Learned estimates of DFT results for real and hypothetical materials (not simulated directly).

We ran ML-r²SCAN+rVV10 on an Ag2 Au2 Pd3 Zn2(0001) slab [P$\bar{3}$m1] and found that its E$_{vac}$ − E$_{F}$ is 4.8 eV.